Task: estimate the ML-r²SCAN+U result for HV3(PO4)3 [R-3c].
Answer: Curie Weiss temperature 105 K